crystalline TaZr on amorphous ZrO2 with 4.5 O/nm² between them by ML-DFT-r2SCAN (remark: a learned potential made the glass; this method failed a lab check) => effective work function 3.6 eV
Rh3Ni in Fm-3m, Rh migration by the vacancy mechanism, path: the easiest by ML-r2SCAN on a learned potential's paths => migration barrier 1.5 eV
Ca₈PdSc₂ in #123 by ML-DFT-r2SCAN => shear modulus 13 GPa
O₃₂PdSn₇Zn₁₆ in #12 by ML-DFT-HSE06 => estimated band gap 2.8 eV
BGa₇N₈ in #8, single Ga ↔ B site swap, charge: 0 by ML-DFT-r2SCAN => energy to exchange two nearby atoms -0.7 eV
GaPt₂V in #139 by ML-DFT-r2SCAN => shear modulus 79 GPa
As₂MgTe₂ in #166 by ML-r2SCAN+rVV10 => formation energy -0.3 eV per atom
amorphous Sn46Zr34Ag20 oxide by ML-r2SCAN+rVV10 (remark: a learned potential made the glass) => formation energy -2.3 eV/atom
As₄F₁₈Ga in #14 by ML-r2SCAN+U+rVV10 and HSE06 => static dielectric constant 7
Ag₃Cu₁₁Si₂Zn₆ in #174, (11-21) surface plane by ML-RPBE => adsorption energy of O by RPBE -0.1 eV
O₁₃Ta₂Ti₄ in #10 by ML-DFT-r2SCAN => bulk modulus 192 GPa
Ba₂₆HgS₂₇ in #225 by ML-DFT-HSE06 => estimated band gap 2.6 eV
Cu(111)/AlF₃(01−12) (rhombohedral trifluoride type) stack by ML-r2SCAN+rVV10 (remark: this method failed a lab check) => work of separation 0.4 J/m²
Au₂Cu₅In₅O₄₈Sn₁₂ in #2 by ML-DFT-HSE06 => formation energy -1.1 eV per atom
As₃MgNa₃Se₆Te in #31 by ML-r2SCAN+rVV10 => estimated band gap 1.1 eV
MgS–AlGaAs (Al fraction 0.75) heterointerface grown on In₀.₅₆₂₅Al₀.₄₃₇₅P(001) by ML-HSE06+SOC (remark: this method failed a lab check) => hole barrier from the first layer into the second -2.2 eV
Sr4MnRuO8 in P4/mmm by ML-r2SCAN+U => bulk modulus 133 GPa
C₃H₅N₅O in #14 by ML-DFT-HSE06 => electronic permittivity 2.7
amorphous aluminum-nickel-nitrogen (56 at.% Al, 8 at.% Ni and 36 at.% N) by ML-DFT-r2SCAN (remark: a learned potential made the glass) => density 3.1 g/cm³
As₃Pd₅Sc₂ in #36, (150) surface plane by ML-DFT-r2SCAN => work function 4.4 eV
amorphous La46P37Y9Si8 oxide by ML-r2SCAN+rVV10 (remark: a learned potential made the glass) => density 4.8 g/cm³
single-layer PtSe₂ on a TiN(100) electrode by ML-r2SCAN+rVV10 with HSE06 band edges (remark: this method failed a lab check) => electron barrier 0.5 eV
In₂Se₂Te in #109, N_Se by ML-r2SCAN+rVV10 with HSE06 band edges (remark: further charges may be stable) => transition level above valence band (0/-1) 0.9 eV
tin in #141, dilute-limit Se incorporation by ML-DFT-r2SCAN => heat of solution from its element -0.2 eV
Cu₆NbTaTe₈ in #115 by ML-DFT-r2SCAN => shear modulus 24 GPa
Ga₂MgNi in #63 by ML-DFT-r2SCAN => shear modulus 44 GPa
Rh2N in Pnnm by ML-DFT-r2SCAN => formation energy 0.1 eV per atom
B₄TbV in #55, single B ↔ Tb site swap, charge: 0 by ML-DFT-r2SCAN => energy to exchange two nearby atoms 9.2 eV
CaGe₂MgO₆ in #14 by ML-r2SCAN+U => estimated band gap 3.9 eV
Fm-3m Au(110) on P42/mnm FeF2(110) by ML-r2SCAN+rVV10 with HSE06 band edges (remark: this method failed a lab check) => electron barrier 2.3 eV
bilayer Nb₃SiTe₆ by ML-r2SCAN+rVV10 (remark: this method failed a lab check) => work of separation 0.36 J/m²
film of CuPt on Al₂O₃, interfacial oxygen 4.5 nm⁻² by ML-DFT-r2SCAN (remark: a learned potential made the glass; this method failed a lab check) => effective work function 6.1 eV